Q: What does ML-r2SCAN+rVV10 with HSE06 band edges give for an Y_Tl center in Tl3Y2BiSe6 in C2/m (in the growth environment that most promotes this defect) (remark: further charges may be stable)?
A: The defect formation energy E^f for a mid-gap Fermi level is 1.37 eV.

Q: What does ML-r²SCAN give for Ho4CoCd in F-43m (remark: 4f levels left out)?
A: The predicted VBM–CBM gap is 0.00 eV.

Q: What does ML-r²SCAN give for melt-quenched amorphous Hf0.62Ti0.24Nb0.14O1.45N0.41 (remark: a learned potential made the glass)?
A: The static dielectric constant ε0 is 24.8.

Task: estimate the ML-r²SCAN result for the Er–La antisite pair in Sm2ErLaP4 in P2/m (charge: 0).
Answer: energy required to interchange two atoms on nearby lattice sites 0.04 eV

Q: What does ML-PBEsol + spin-orbit coupling give for HfZr3C4 in Pm-3m?
A: The intrinsic resistivity at 300 K is 17.1 μΩ cm.

Q: What does ML-r²SCAN give for AlCrSn3Ru3W8 in P-3m1?
A: The compression modulus is 238 GPa.

Q: What does ML-r2SCAN+rVV10 with HSE06 band edges give for a K_Ba center in Ba3Al3As5 in R-3c (remark: further charges may be stable)?
A: The transition level ε(0/-) measured from the VBM is 0.13 eV.

Q: What does ML-r²SCAN give for amorphous Nb26Ta52Si22 (remark: a learned potential made the glass)?
A: The static dielectric constant ε0 is 18.8.

Q: What does ML-r2SCAN+rVV10 give for C4H6O3S2 in P2_1/c?
A: The shear modulus μ is 6.7 GPa.

Q: What does ML-r²SCAN give for Zr2Mo3Ni(11-20) in P6_3/mmc?
A: The workfunction is 3.92 eV.

Task: estimate the ML-r2SCAN+rVV10 result for Y3AlCu3AsP8Se8 in C2/m.
Answer: predicted VBM–CBM gap 0.69 eV

Q: What does ML-HSE06 give for Ca2La2O5(001) in I4/mmm (from the bulk band edges)?
A: The ionisation energy is 5.15 eV.

Q: What does ML-r2SCAN+rVV10 give for Hg2W3MoSe6S2(01-15) in R-3m?
A: The ionisation energy is 5.02 eV.

Q: What does ML-r²SCAN give for VIr2Pd2 in I4/mmm?
A: The intraband plasma frequency is 5.33 eV.

Q: What does ML-r2SCAN+rVV10 give for 1L-HfSe2/TiTe2?
A: The unrelaxed W_sep is 0.26 J m-2.

Task: estimate the ML-r2SCAN+rVV10 result for amorphous Al16In4S80 (remark: a learned potential made the glass).
Answer: Young's modulus of elasticity 18.7 GPa